Estimated by a model fitted to DFT

Crystal  Theory  Remark  Result
FeP$_2$(101) on SiSe$_2$(110)  estimated r2SCAN+rVV10  -  work of separation (WoS) 0.35 J m-2
LaSe(100) on BaHCl(001)  estimated r2SCAN+rVV10  this method failed a lab check: work of separation  work of separation (WoS) 0.84 J m-2
TaSb$_2$(10$\bar{1}$) on Cs$_2$SnCl$_6$(111)  estimated r2SCAN+rVV10  this method failed a lab check: work of separation  work of separation (WoS) 0.2 J m-2
ScRh$_3$(110) on RuGe(110)  estimated r2SCAN+rVV10  this method failed a lab check: work of separation  work of separation (WoS) 4.05 J m-2
Y(0001) coating on BN(0001) (layered boron nitride structure)  estimated r2SCAN+rVV10  this method failed its lab check  interfacial cleavage energy 0.37 J m-2
KCuO$_2$(110) on Ag$_2$GeS$_3$(100)  estimated r2SCAN+rVV10  -  work of separation (WoS) 0.35 J m-2
TaTe$_2$(20$\bar{1}$) on SrZn$_2$P$_2$(0001)  estimated r2SCAN+rVV10  this method failed a lab check: work of separation  work of separation (WoS) 0.45 J m-2
Mo$_2$C(010) on NaN$_3$(11$\bar{2}$0)  estimated r2SCAN+rVV10  this method failed a lab check: work of separation  work of separation (WoS) 1 J m-2
NiB(111) on LaCuOS(001)  estimated r2SCAN+rVV10  this method failed a lab check: work of separation  work of separation (WoS) 1.71 J m-2
P63/mmc Li3P(10-10) on Fm-3m PbS(111)  estimated r2SCAN+rVV10  -  work of separation (WoS) 0.9 J m-2
Im-3m W(110) on Im-3m Na(111)  estimated r2SCAN+rVV10  -  work of separation (WoS) 1.42 J m-2
P-6m2 ZrTe(10-11) on Pm-3m YPt3(111)  estimated r2SCAN+rVV10  -  work of separation (WoS) 3.28 J m-2
TaB(010) on ZnV$_2$O$_6$(201)  estimated r2SCAN+rVV10  this method failed a lab check: work of separation  work of separation (WoS) 3.59 J m-2
Ca(001) coating on AlF$_3$(01$\bar{1}$2) (rhombohedral trifluoride type)  estimated r2SCAN+rVV10  this method failed a lab check: a work of adhesion's change between two substrates  interfacial cleavage energy 1.09 J m-2
NiSb(10$\bar{1}$1) on RuSb$_2$(110)  estimated r2SCAN+rVV10  this method failed a lab check: work of separation  work of separation (WoS) 1.8 J m-2
Pd(111) coating on SnO2-terminated BaSnO$_3$(001) (cubic perovskite type)  estimated r2SCAN+rVV10  this method failed a lab check: a work of adhesion's change between two substrates  interfacial cleavage energy 1.87 J m-2
AuZn(110) on TiC(100)  estimated r2SCAN+rVV10  -  work of separation (WoS) 2.12 J m-2
Pm-3m NbO(100) on Pm-3m RuAl(100)  estimated r2SCAN+rVV10  -  work of separation (WoS) 7.09 J m-2
Y$_2$C(0001) on RbErS$_2$(10$\bar{1}$4)  estimated r2SCAN+rVV10  this method failed a lab check: work of separation  work of separation (WoS) 1.16 J m-2
ZrTe(10$\bar{1}$1) on InSe(0001) (P$\bar{6}$m2)  estimated r2SCAN+rVV10  this method failed a lab check: work of separation  work of separation (WoS) 1.22 J m-2
Ir$_3$Si(110) on LiPd(0001)  estimated r2SCAN+rVV10  -  work of separation (WoS) 3.62 J m-2
P6/mmm TaB2(0001) on P63/mmc Dy(10-10)  estimated r2SCAN+rVV10  -  work of separation (WoS) 4.35 J m-2
P6/mmm YB2(10-11) on I41md NbP(101)  estimated r2SCAN+rVV10  -  work of separation (WoS) 2.72 J m-2
Pm-3m NdCd(100) on Fm-3m CoO(100)  estimated r2SCAN+rVV10  this method failed a lab check: work of separation  work of separation (WoS) 1.78 J m-2
P63/mmc Ta3AlC2(0001) on Fddd Ag2SeO4(001)  estimated r2SCAN+rVV10  this method failed a lab check: work of separation  work of separation (WoS) 5.46 J m-2
LaRh$_2$(100) on LaRu$_2$(100)  estimated r2SCAN+rVV10  -  work of separation (WoS) 3.72 J m-2
YGe$_3$(001) on In(101)  estimated r2SCAN+rVV10  -  work of separation (WoS) 1.22 J m-2
BaMgF$_4$(010) on ZnCr$_2$O$_4$(110)  estimated r2SCAN+rVV10  -  work of separation (WoS) 0.88 J m-2
TiSi$_2$(010) (Fddd) on CaCd$_2$Sb$_2$(10$\bar{1}$1)  estimated r2SCAN+rVV10  this method failed a lab check: work of separation  work of separation (WoS) 1.19 J m-2
V$_2$AlC(0001) on MoP$_2$(111)  estimated r2SCAN+rVV10  -  work of separation (WoS) 4.56 J m-2
B$_{13}$C$_2$(01$\bar{1}$2) on Ra(110)  estimated r2SCAN+rVV10  -  work of separation (WoS) 2.25 J m-2
C2/m Al2O3(100) on P212121 KAs(001)  estimated r2SCAN+rVV10  -  work of separation (WoS) 0.37 J m-2